Learned estimates of DFT results for possibly hypothetical materials (not calculations):

ML-r2SCAN+rVV10 with HSE06 band edges predicts that C2/c SnNb2O6(100) on R-3c Al2O3(0001), fit 2 has a valence offset (film less substrate) of 1.7 eV.

ML-DFT (r2SCAN) gives the MgB₂/In₂AsP(001) contact an interface energy of 0.6 J/m².

ML-DFT (r2SCAN) predicts that Li₅CoFe₂O₈ [#12] (remark: without LO-TO splitting) has a highest zone-center phonon frequency of 652 cm⁻¹.

ML-DFT (r2SCAN) predicts that Sn and Zn on each other's sites in Zn₆Sn₃S₁₄ [#143] (charge: 0) has an energy to exchange two nearby atoms of 0.8 eV.

an ML model of a learned potential predicts that amorphous Ti65La35 oxide has a density of 5.1 g/cm³.

ML-r2SCAN+rVV10 gives the (112) surface of LaSn2 [Cmce] a work function of 3.7 eV.

ML-DFT (r2SCAN) gives the YZn/Ge(110) contact an interface energy of -1.1 J/m².

ML-r2SCAN+rVV10 with HSE06 band edges predicts that cubic SrZrO₃(110) with a ferroelectric orthorhombic ZrO₂(110) overlayer, fit 2 has a valence offset (film less substrate) of -0.4 eV.

ML-DFT (r2SCAN) predicts that Sc₆SbP₂S₃ [#12] has a plasma frequency of 3.6 eV.

ML-r2SCAN+U predicts that Ba3Ti2ZrO9 [C2] has a mean electron effective mass of 0.9 electron masses.

ML-r2SCAN+rVV10 with HSE06 band edges predicts that a NbSb₂(201̄)/SiGe(110) Schottky contact (remark: this method failed a lab check) has an electron barrier of 0.7 eV.

ML-r2SCAN on a learned potential's paths predicts that K diffusion via vacancies in K₂PdSi₅S₁₂ [#12] (ion charge: 1, path: the easiest) has a migration barrier of 0.6 eV.

ML-r2SCAN+U predicts that the SiGeO₄(010) surface [#65] has a surface energy of 1.2 J/m².

ML-HSE06 with spin–orbit coupling predicts that In₀.₆₂₅Ga₀.₃₇₅As₀.₂₅P₀.₇₅/In₀.₈₁₂₅Al₀.₁₈₇₅As₀.₇₅P₀.₂₅, pseudomorphic on GaAs(001) (remark: this method failed a lab check) has a hole barrier from the first layer into the second of -0.3 eV.

ML-hybrid DFT (HSE06) predicts that the (111) surface of SnPo14PtO32 [P1] (from the bulk band edges) has an ionization potential of 6.3 eV.

ML-r2SCAN+rVV10 predicts that Na₂Pb₂Te₃ [#166] has a bulk modulus of 33 GPa.